Surrogate-model predictions

Pm-3m BaMoO3(100) on Fm-3m K2SiF6(111) was studied in ML-estimated r2SCAN+rVV10 (remark: this method failed a lab check: work of separation), where its separation work equals 0.59 J m-2.
I4/mmm Mn2Au(103) on I4/mmm In(101) was studied in ML-estimated r2SCAN+rVV10, where its separation work equals 1.89 J m-2.
Within ML-estimated r2SCAN+rVV10, Rh(111) on Cs2ZrCl6(111) (remark: this method failed a lab check: work of separation) is found to have a separation work of 0.5 J m-2.
ThN(100) on tetragonal HfO2(100) was studied in ML-estimated r2SCAN+rVV10 (remark: this method failed a lab check: work of separation), where its separation work equals 1.64 J m-2.
ZrRu(100) on Sc5Si3(10-10) was studied in ML-estimated r2SCAN+rVV10, where its separation work equals 4.66 J m-2.
Pt3Si(10-1) on PbTe(110) was studied in ML-estimated r2SCAN+rVV10 (remark: this method failed a lab check: work of separation), where its separation work equals 1.3 J m-2.
Within ML-estimated r2SCAN+rVV10, Hf(0001) on SrRuO3(100) is found to have a separation work of 4.61 J m-2.
Within ML-estimated r2SCAN+rVV10, P63/mmc Tc(0001) on I4/mmm Sr2TiO4(001) (remark: this method failed a lab check: work of separation) is found to have a separation work of 1.16 J m-2.
Within ML-estimated r2SCAN+rVV10, Dy2O2Te(101) on RuSb2(010) is found to have a separation work of 0.64 J m-2.
TaSb2(001) on V(100) was studied in ML-estimated r2SCAN+rVV10, where its separation work equals 3.59 J m-2.
Be(0001) on TiN(001) (rock salt structure) was studied in ML-estimated r2SCAN+rVV10 (remark: this method has passed no lab check, and failed one on pairs that react), where its ideal work of separation (W_sep) equals 1.69 J m-2.
Within ML-estimated r2SCAN+rVV10, Sn(110) on RuGa2(001) (remark: this method failed a lab check: work of separation) is found to have a separation work of 2.1 J m-2.
HoMg(100) on MnSe(100) was studied in ML-estimated r2SCAN+rVV10 (remark: this method failed a lab check: work of separation), where its separation work equals 2.2 J m-2.
ZrSi2(001) on Bi2TeO6(010) was studied in ML-estimated r2SCAN+rVV10 (remark: this method failed a lab check: work of separation), where its separation work equals 3.02 J m-2.
Within ML-estimated r2SCAN+rVV10, CuS(0001) on NbSb2(20-1) is found to have a separation work of 1.24 J m-2.
Within ML-estimated r2SCAN+rVV10, Ce(001) on zircon-structured YVO4(100) (remark: this method failed a lab check: a work of adhesion's change between two substrates) is found to have an ideal work of separation (W_sep) of 1.78 J m-2.
Ta(110) on Pt2Si3(0001) was studied in ML-estimated r2SCAN+rVV10, where its separation work equals 3.9 J m-2.
La(001) on rock salt-structured MgO(001) was studied in ML-estimated r2SCAN+rVV10 (remark: this method failed a lab check: a work of adhesion's change between two substrates), where its ideal work of separation (W_sep) equals 0.47 J m-2.
Within ML-estimated r2SCAN+rVV10, SrCaGe(001) on CdAs2(100) is found to have a separation work of 1.8 J m-2.
Within ML-estimated r2SCAN+rVV10, Fm-3m ScSb(100) on I4/m Nb4N5(100) is found to have a separation work of 1.47 J m-2.
Within ML-estimated r2SCAN+rVV10, I4/mmm KrF2(112) on P4/nmm CaHI(001) is found to have a separation work of 0.23 J m-2.
Fm-3m Pt(100) on P42/mnm CoF2(101) was studied in ML-estimated r2SCAN+rVV10 (remark: this method failed a lab check: work of separation), where its separation work equals 0.86 J m-2.
Sr3Ti2O7(001) on AlInN2(100) [wurtzite (11-20)] was studied in ML-estimated r2SCAN+rVV10, where its separation work equals 2.46 J m-2.
BaAg2(011) on α-W(100) was studied in ML-estimated r2SCAN+rVV10, where its separation work equals 2.3 J m-2.
Mo2B(001) on SrTl(110) was studied in ML-estimated r2SCAN+rVV10, where its separation work equals 2.29 J m-2.
TaRu(101) on AlB2-type YSi2(11-20) was studied in ML-estimated r2SCAN+rVV10, where its separation work equals 3 J m-2.
Within ML-estimated r2SCAN+rVV10, CoSi(110) on PdHg(110) is found to have a separation work of 2.39 J m-2.
ScSi(010) on InTaO4(010) was studied in ML-estimated r2SCAN+rVV10 (remark: this method failed a lab check: work of separation), where its separation work equals 2.17 J m-2.
P63/mmc Ti(0001) on Fd-3m ZnCr2O4(111) was studied in ML-estimated r2SCAN+rVV10 (remark: this method failed a lab check: work of separation), where its separation work equals 4.07 J m-2.
In(101) on rutile-structured IrO2(110) was studied in ML-estimated r2SCAN+rVV10 (remark: this method has passed no lab check, and failed one on pairs that react), where its ideal work of separation (W_sep) equals 2.3 J m-2.
Sb(0001) on Co-ended CoSi(111) (FeSi structure) was studied in ML-estimated r2SCAN+rVV10 (remark: this method has passed no lab check, and failed one on pairs that react), where its ideal work of separation (W_sep) equals 1.02 J m-2.
Ba(110) on Ti-terminated orthorhombic perovskite-structured CaTiO3(010) was studied in ML-estimated r2SCAN+rVV10 (remark: this method failed a lab check: a work of adhesion's change between two substrates), where its ideal work of separation (W_sep) equals 1.59 J m-2.